Within ML-r²SCAN, hexagonal MgNi3Ge2 in P6_3/mmc is found to have a L* (CIELAB colour) of 77.7. orthorhombic Ni5RhZn2 in Cmmm was studied in ML-r²SCAN, where its L* (CIELAB colour) equals 84.6. Within ML-r²SCAN, tetragonal La2AuGa7 in P4mm is found to have a L* (CIELAB colour) of 82.5. Within ML-r²SCAN, cubic Sc5BiIr4Au9 in Fm-3m is found to have a L* (CIELAB colour) of 78.6. Within ML-r²SCAN, tetragonal ScGaGe2Pd3 in P4/nmm is found to have a L* (CIELAB colour) of 78.4. Within ML-r²SCAN, hexagonal Mg3RhZn2In3 in P-62m is found to have a L* (CIELAB colour) of 86.2. orthorhombic Ca7LaZn16Pd14Au2 in Pmmm was studied in ML-r²SCAN, where its L* (CIELAB colour) equals 84.0. orthorhombic La6In2Ni17Sn in Pca2_1 was studied in ML-r²SCAN, where its L* (CIELAB colour) equals 79.4. Within ML-r²SCAN, cubic Cr3Sn in Pm-3n is found to have a L* (CIELAB colour) of 74.3. Within ML-r²SCAN, ScFe2Ir2 in Cmmm is found to have a L* (CIELAB colour) of 80.4. rhombohedral Sr2NiCu in R3m was studied in ML-r2SCAN+rVV10, where its L* (CIELAB colour) equals 76.1. monoclinic Fe12Cu3Sn2Ge3 in C2/m was studied in ML-r²SCAN, where its L* (CIELAB colour) equals 78.7. tetragonal Ti4MoCo3 in P4/mmm was studied in ML-r²SCAN, where its L* (CIELAB colour) equals 78.3. Within ML-r²SCAN, orthorhombic Mg2Cr2BiPtRh9 in Pmma is found to have a L* (CIELAB colour) of 85.0. orthorhombic Ba4AuSi3 in Pmm2 was studied in ML-r²SCAN, where its L* (CIELAB colour) equals 69.3. YAlCo2Ir4Rh6 in P4/nmm was studied in ML-r²SCAN, where its L* (CIELAB colour) equals 85.5. Within ML-r²SCAN, tetragonal Sb5W4Mn in P4/mmm is found to have a L* (CIELAB colour) of 77.3. Within ML-r²SCAN, hexagonal Sc4Cd3Ag3Au4 in P-6 is found to have a L* (CIELAB colour) of 79.9. monoclinic CrNbSe4 in C2/m was studied in ML-r2SCAN+rVV10, where its L* (CIELAB colour) equals 68.3. Within ML-r²SCAN, tetragonal La2Mg4Sn3Ge in P-4m2 is found to have a L* (CIELAB colour) of 79.0. tetragonal Sc14BaBi in P4/mmm was studied in ML-r²SCAN, where its L* (CIELAB colour) equals 75.8. Within ML-r²SCAN, La3Al in P63/mmc is found to have a L* (CIELAB colour) of 85.0. Within ML-r²SCAN, tetragonal RuRh2Pt in I-4m2 is found to have a L* (CIELAB colour) of 91.5. Within ML-r²SCAN, Sc2La2Pd3 in R-3m is found to have a L* (CIELAB colour) of 75.7.